Values estimated by a neural network (not calculations):

Sc₅InPdRu₄Rh (space group P2/m, #10) / ML-DFT (r2SCAN) / volume-normalised absorption cross-section of a small spherical particle in water over 400–700 nm: 15.3 μm²/μm³
BaHo<sub>15</sub>SnAsIr<sub>11</sub> (space group I4mm, No. 107) / ML-DFT (r2SCAN) / volume-normalised absorption cross-section of a small spherical particle in water over 400–700 nm: 19.0 μm²/μm³
V4CuAlN2 (space group P-6m2) / ML-DFT (r2SCAN) / volume-normalised absorption cross-section of a small spherical particle in water over 400–700 nm: 13.6 μm²/μm³
F<sub>2</sub>Mg<sub>6</sub>Si<sub>3</sub> (space group P-62m, No. 189) / ML-DFT (r2SCAN) / volume-normalised absorption cross-section of a small spherical particle in water over 400–700 nm: 8.54 μm²/μm³
Zr<sub>7</sub>Ti<sub>16</sub>GeSe<sub>48</sub> (space group P1, No. 1) / ML-r2SCAN+rVV10 / volume-normalised absorption cross-section of a small spherical particle in water over 400–700 nm: 12.6 μm²/μm³
Y<sub>12</sub>Zr<sub>8</sub>Ag<sub>3</sub>Pd (space group P4/mmm, No. 123) / ML-DFT (r2SCAN) / volume-normalised absorption cross-section of a small spherical particle in water over 400–700 nm: 20.0 μm²/μm³
BaCu<sub>2</sub>In<sub>3</sub> (space group P2/m, No. 10) / ML-DFT (r2SCAN) / volume-normalised absorption cross-section of a small spherical particle in water over 400–700 nm: 16.6 μm²/μm³
TaIr<sub>2</sub>Zn (space group P4/mmm, No. 123) / ML-DFT (r2SCAN) / volume-normalised absorption cross-section of a small spherical particle in water over 400–700 nm: 10.7 μm²/μm³
TaCuPdSn2 (space group P4/nmm) / ML-DFT (r2SCAN) / volume-normalised absorption cross-section of a small spherical particle in water over 400–700 nm: 12.8 μm²/μm³
Sc<sub>6</sub>CuSe<sub>2</sub> (space group P-62m, No. 189) / ML-DFT (r2SCAN) / volume-normalised absorption cross-section of a small spherical particle in water over 400–700 nm: 21.1 μm²/μm³
Y<sub>6</sub>Si<sub>2</sub>NiSe<sub>3</sub> (space group C2/m, No. 12) / ML-r2SCAN+rVV10 / volume-normalised absorption cross-section of a small spherical particle in water over 400–700 nm: 17.7 μm²/μm³
SrAg4Zn (space group F-43m) / ML-DFT (r2SCAN) / volume-normalised absorption cross-section of a small spherical particle in water over 400–700 nm: 27.0 μm²/μm³
Gd<sub>2</sub>Mn<sub>3</sub>Fe<sub>12</sub>As<sub>9</sub>P<sub>7</sub> (space group P-62m, No. 189) / ML-DFT (r2SCAN) / volume-normalised absorption cross-section of a small spherical particle in water over 400–700 nm: 12.4 μm²/μm³
HfBi (space group Pmma) / ML-r2SCAN+rVV10 / volume-normalised absorption cross-section of a small spherical particle in water over 400–700 nm: 12.3 μm²/μm³
LaNd3MgSn3Pd5 (space group Pnma) / ML-DFT (r2SCAN) / volume-normalised absorption cross-section of a small spherical particle in water over 400–700 nm: 17.5 μm²/μm³
Gd3Si8Ni18Pt9 (space group Cccm) / ML-DFT (r2SCAN) / volume-normalised absorption cross-section of a small spherical particle in water over 400–700 nm: 16.3 μm²/μm³
Zr<sub>4</sub>InBiN<sub>2</sub> (space group P-6m2, No. 187) / ML-DFT (r2SCAN) / volume-normalised absorption cross-section of a small spherical particle in water over 400–700 nm: 15.9 μm²/μm³
Mn10AlV8Si6Sn2 (space group I4/mmm) / ML-DFT (r2SCAN) / volume-normalised absorption cross-section of a small spherical particle in water over 400–700 nm: 12.5 μm²/μm³
CuAsPd3Se5 (space group Cmc21) / ML-DFT (r2SCAN) / volume-normalised absorption cross-section of a small spherical particle in water over 400–700 nm: 18.3 μm²/μm³
Hf5Bi4 (space group P-4) / ML-DFT (r2SCAN) / volume-normalised absorption cross-section of a small spherical particle in water over 400–700 nm: 12.7 μm²/μm³
La<sub>4</sub>Rh<sub>2</sub>Pd (space group I-42d, No. 122) / ML-DFT (r2SCAN) / volume-normalised absorption cross-section of a small spherical particle in water over 400–700 nm: 14.2 μm²/μm³
YAlPt<sub>4</sub>Ga<sub>2</sub> (space group R-3m, No. 166) / ML-DFT (r2SCAN) / volume-normalised absorption cross-section of a small spherical particle in water over 400–700 nm: 21.7 μm²/μm³
La3Mg2NbZn9Pt12 (space group P4/mmm) / ML-DFT (r2SCAN) / volume-normalised absorption cross-section of a small spherical particle in water over 400–700 nm: 17.9 μm²/μm³
Sr<sub>3</sub>Ni<sub>8</sub>In (space group P3m1, No. 156) / ML-DFT (r2SCAN) / volume-normalised absorption cross-section of a small spherical particle in water over 400–700 nm: 19.9 μm²/μm³